Machine-learning estimates, not calculations

ML-estimated HSE06 predicts that a complex of a vacancy on the Hf sublattice and the Y-on-Hf substitution at nearest-neighbour separation in Hf0.5Zr0.5O2 in hafnia's polar orthorhombic form, with Hf and Zr in alternate (001) planes has a complex binding energy for total charge -5 of -0.45 eV.

ML-estimated HSE06 predicts that Hf on In's site next to Si on O's site in bixbyite In2O3 has an energy released by the reaction Hf_In(+1) + Si_O(+2) → Hf_In–Si_O(+3) of -0.67 eV.

surrogate HSE06 gives aluminum substituting for titanium paired with sodium replacing a titanium atom in anatase TiO2 (space group I41/amd) a binding energy (positive if they attract) (between neutral defects) of 1.06 eV.

ML-estimated HSE06 predicts that a nearest-neighbor pair of a Li atom at an interstitial site and a V_O vacancy in monoclinic HfO2 has a charge-conserving binding energy for v_O(-1) + Li_i(+1) → v_O–Li_i(0) of 1.24 eV.

ML-estimated HSE06 gives a nearest-neighbor pair of a B_Ge substitution and Ag in place of one Ge atom in germanium an energy gain upon Ag_Ge(-1) + B_Ge(-1) → Ag_Ge–B_Ge(-2) of -0.11 eV.

ML-estimated HSE06 gives the first-neighbour pair formed by an interstitial N atom and the Ga vacancy in β-Ga2O3 (space group C2/m) an equilibrium binding energy at the conduction band's bottom of -0.31 eV.

surrogate HSE06 gives a W_Ga substitution beside scandium replacing a gallium atom in wurtzite GaN (space group P63mc) an energy released by the reaction Sc_Ga(0) + W_Ga(0) → Sc_Ga–W_Ga(0) of 0.19 eV.

ML-estimated HSE06 gives the Sn_Al-F_i pair in α-Al2O3 a complex binding energy for total charge +1 of 0.18 eV.